Machine-learning estimates, not calculations

HfS₃ (001) (P2₁/m) on InP (110) (F4̄3m); surrogate r2SCAN+rVV10; work of separation 0.24 J/m²
ZrRu (100) (Pm3̄m) on BiCuS₂ (001) (Pnma); surrogate r2SCAN+rVV10 (remark: this method failed a lab check: work of separation); work of separation 3.43 J/m²
film of Ag (001) on AlF₃ (101̄0) (rhombohedral trifluoride structure); surrogate r2SCAN+rVV10 (remark: this method failed a lab check: a work of adhesion's change between two substrates); work of separation 0.25 J/m²
BiInO₃ (010) (Pna2₁) on Rb₂Te (110) (Fm3̄m); surrogate r2SCAN+rVV10; work of separation 0.81 J/m²